Within ML-r2SCAN with HSE06's shift, Bi–La–Nb–O glass (19.4 at.% Bi, 8.8 at.% La, 8.4 at.% Nb and 63.4 at.% O) (remark: a learned potential made the glass; this method failed a lab check) is found to have an estimated Tauc optical gap of 3.54 eV.